Ag substituting for Al in cubic aluminum arsenide AlAs [F-43m] was studied in ML-HSE06 hybrid DFT (remark: further charges may be stable), where its charge-state transition level (+/0) referenced to the VBM equals 0.1 eV.
Within ML-r2SCAN+rVV10 with HSE06 band edges, Se substituting for P in cubic ordered InAs0.25P0.75 [P-43m] (remark: further charges may be stable) is found to have a charge-state transition level (+/0) referenced to the VBM of 1.1 eV.
Within ML-r2SCAN with HSE06 band edges, a S monovacancy in tetragonal Ag2GeMgS4 [I-4] (remark: further charges may be stable) is found to have a charge-state transition level (+/0) referenced to the VBM of 0.7 eV.
Li substituting for Ca in rhombohedral calcium thorium phosphide CaThP2 [R-3m] was studied in ML-r2SCAN with HSE06 band edges (remark: further charges may be stable), where its charge-state transition level (+/0) referenced to the VBM equals 0.0 eV.
Gd substituting for Zn in tetragonal strontium zinc nitride Sr2ZnN2 [I4/mmm] was studied in ML-HSE06 hybrid DFT (remark: further charges may be stable; 4f levels left out), where its charge-state transition level (+/0) referenced to the VBM equals 1.2 eV.
Within ML-r2SCAN with HSE06 band edges, an O monovacancy in monoclinic NO4Y [C2/c] (remark: further charges may be stable) is found to have a charge-state transition level (+/0) referenced to the VBM of 1.6 eV.
O substituting for As in hexagonal strontium copper arsenide SrCuAs [P63/mmc] was studied in ML-r2SCAN with HSE06 band edges (remark: further charges may be stable), where its charge-state transition level (+/0) referenced to the VBM equals 0.1 eV.
Within ML-HSE06 hybrid DFT, Nb substituting for Zr in monoclinic lanthanum zirconium oxide La2Zr2O7 [C2/m] (remark: further charges may be stable) is found to have a charge-state transition level (+/0) referenced to the VBM of 4.6 eV.